Task: estimate the ML-r2SCAN meta-GGA result for a neutral vacant copper site (Va(Cu)) in CdCuF₅ [#15] (Cu-rich).
Answer: unrelaxed formation energy 9 eV

Q: What does ML-r2SCAN+rVV10 give for a neutral vacant bismuth site (Va(Bi)) in BiAsSe₃ [#160] (Bi-rich)?
A: The unrelaxed formation energy is 3.0 eV.

Task: estimate the ML-r2SCAN+rVV10 result for a neutral vacant copper site (Va(Cu)) in SnHgCu₂Te₃S [#8] (Cu-rich).
Answer: unrelaxed formation energy 0.6 eV

Task: estimate the ML-r2SCAN meta-GGA result for a neutral vacant arsenic site (Va(As)) in Cd₂Ge₂As₃P [#5] (As-rich).
Answer: unrelaxed formation energy 2.6 eV

Q: What does ML-r2SCAN+rVV10 give for a neutral vacant barium site (Va(Ba)) in FeBiBa₂S₅ [#62] (Ba-rich)?
A: The unrelaxed formation energy is 8 eV.

Task: estimate the ML-r2SCAN+rVV10 result for a neutral vacant platinum site (Va(Pt)) in SiPtS₃ [#148] (Pt-rich).
Answer: unrelaxed formation energy 3.5 eV

Q: What does ML-r2SCAN meta-GGA give for a neutral vacant niobium site (Va(Nb)) in Nb₃S₄ [#176] (Nb-rich)?
A: The unrelaxed formation energy is 2.9 eV.

Q: What does ML-r2SCAN meta-GGA give for a neutral vacant nickel site (Va(Ni)) in Hg₃Ni₅ [#15] (Ni-rich)?
A: The unrelaxed formation energy is 0.6 eV.